# Surrogate-model predictions for possibly hypothetical materials (not simulated directly)

Within ML-DFT-PBEsol, PrMn₂Si₂Y [C2/m] (remark: 4f levels left out) is found to have a predicted band gap of 0.00 eV.
Within ML-r2SCAN with HSE06 band edges, MoNi4 on β-Ga2O3(-201) (remark: this method failed a lab check) is found to have an n-type Schottky barrier height of 0.52 eV.
Within ML-DFT-r2SCAN, Ni₃YSi₂ [C2/m] is found to have an intraband plasma frequency of 2.90 eV.
A neutral V_Zn center in Ti₃Zn₂O₈ [P2₁/m] (Zn-rich) was studied in ML-DFT-r2SCAN, where its formation energy equals 6.09 eV.
The (021) surface of Ir2Pt6BeGa3 [Cmmm] was studied in ML-DFT-r2SCAN, where its surface energy γ equals 1.91 J/m^2.
amorphous As10Si11S79 was studied in ML-r2SCAN+D3 (remark: a learned potential made the glass), where its predicted E_gap (excl. tail states) equals 2.47 eV.
Within an ML model of a dielectric-dependent hybrid with spin–orbit coupling, β-Al1.25In0.5Ga0.25O3/β-Al0.75In0.25GaO3 on β-Al1.5In0.5O3(001) (remark: this method failed a lab check) is found to have a valence band lineup (β-Al₁.₂₅In₀.₅Ga₀.₂₅O₃ measured from β-Al₀.₇₅In₀.₂₅GaO₃) of -0.10 eV.
Within ML-DD-RSH-CAM, an Oᵢ center in BaCa₂SiW₂O₉ [R3m] (remark: further charges may be stable) is found to have a charge-state transition level (-/0) referenced to the VBM of 1.33 eV.
the BeGeN₂(010) surface [Pmc2₁] was studied in ML-r2SCAN+rVV10, where its surface energy γ equals 1.59 J/m^2.
Within ML-r2SCAN+U, TeO₂F [Pnma] (at 300 K) is found to have an isotopically pure lattice thermal conductivity of 3.09 W/m·K.
Within ML-DFT-r2SCAN, Zn₃Sr₄Si₅ [P6₃/mmc] is found to have a bulk modulus of 57 GPa.
Within ML-DFT-PBEsol, IrSn₆O₁₂ [R-3] is found to have a bulk modulus of 164 GPa.
Within ML-DFT-HSE06, MnSn2SbS5 [Cmc21] is found to have a predicted band gap of 0.00 eV.
Within ML-r2SCAN+rVV10, I-42d MgSiAs2(101) on P63/m Si3N4(10-10) (remark: this method failed a lab check) is found to have a W_sep of 1.95 J/m^2.
SnPt₂Th₂ [P4/mbm] was studied in ML-DFT-r2SCAN, where its intraband plasma frequency equals 3.80 eV.
Rb2MnHf2Se6 [C2/m] was studied in ML-r2SCAN+rVV10, where its effective mass of holes equals 3.7 mₑ.
Zn₄VRb₄KSeF₁₇ [P-6m2] was studied in ML-r2SCAN+U, where its effective mass of holes equals 7.7 mₑ.
Within ML-DFT-HSE06, the (100) surface of SrZnOSe [P212121] (from the bulk band edges) is found to have a valence band maximum below the vacuum level of 5.36 eV.
Fe₂Cr₃Zr₆Y₄Te₁₅ [Cmcm] was studied in ML-r2SCAN+rVV10, where its predicted band gap equals 0.00 eV.
Within an ML model of a learned potential, As₃₇Ge₄₁Se₅Te₁₇ glass is found to have a dens. of 5.01 g/cm³.
Within ML-r2SCAN+rVV10, Sc₂MgBr₆ [C2/m] is found to have a rigidity modulus of 11.6 GPa.
a SiGe (Ge content 78.125%)/SiGe (Ge content 53.125%) heterostructure (substrate: Al₀.₄₃₇₅Ga₀.₅₆₂₅As(001)) was studied in ML-HSE06 with spin–orbit coupling (remark: this method failed a lab check), where its conduction band lineup (Si₀.₄₆₈₇₅Ge₀.₅₃₁₂₅ measured from Si₀.₂₁₈₇₅Ge₀.₇₈₁₂₅) equals -0.24 eV.
H₂PbO₂ [P-1] was studied in ML-HSEsol, where its enthalpy of formation equals -1.03 eV per atom.
Si₀.₅₉Y₀.₄₁OxNy glass (N/(N+O) = 0.4) was studied in ML-r2SCAN with HSE06's shift (remark: a learned potential made the glass; this method failed a lab check), where its predicted band gap energy by the Tauc method equals 4.58 eV.